Machine-learning estimates (not calculations)

Au [Fm-3m], dilute Ta solute | ML-r2SCAN meta-GGA | heat of solution from its element 0.41 eV
Ta [Im-3m, No. 229], dilute solid solution of copper | ML-r2SCAN meta-GGA | heat of solution from its element 0.69 eV
Rh [P63/mmc], dilute Mo solute | ML-r2SCAN meta-GGA | heat of solution from its element -1.07 eV
fcc Cu, dilute solid solution of tungsten | ML-r2SCAN meta-GGA | heat of solution from its element 2.58 eV